Read every value below as a machine-learned estimate of what the stated method would give, not as a calculation or measurement. Some random noise has been added.

[surrogate r2SCAN] The relaxed work of separation (cost per unit area of detaching the film, with the impurity on the more favourable face) for Ir(111) on RuO2(101) with silicon at a dose of 1.0e15 cm^-2 trapped beneath the film (remark: not checked against measurements) is 3.04 J m⁻².
Entry for CuPd(110) in contact with Mo2N(001) across an interface containing boron at a coverage of 0.50 ML (remark: this method has passed no lab check, and failed one on pairs that react): surrogate r²SCAN+rVV10 interfacial work of separation (both surfaces relaxed, impurity retained by the one that binds it more strongly) = 3.1 J m⁻².
For W2B(101) covered first with 1.62 ML of manganese and then with Sr(111) (remark: not checked against measurements), surrogate r2SCAN gives the work of separation (relaxed separated slabs minus the joined interface, per unit area, with the impurity on its preferred side) as 2.1 J m⁻².
The short answer is that the surrogate r²SCAN+rVV10 impurity-modified work of separation for the Pt(111)/tetragonal zirconia-type HfO2(101) interface with boron at a dose of 2.2e14 cm^-2 (remark: this method failed a lab check: a work of adhesion's change between two substrates) is 2.0 J m⁻².
The relaxed work of adhesion for Cd(0001) on B-terminated HfB2(0001) with 3.9e14 nitrogen atoms per square centimetre where the two meet (remark: not checked against measurements), according to surrogate r2SCAN, is 0.8 J m⁻².
